# ML estimates for known or invented materials

We ran ML-r2SCAN+rVV10 on amorphous Ni84Se16 oxide (remark: a learned potential made the glass) and found that its formation energy per atom is -1.47 eV atom⁻¹.
We ran ML-r2SCAN+rVV10 on non-crystalline Ta41As10P49 (remark: a learned potential made the glass) and found that its formation energy per atom is -0.50 eV atom⁻¹.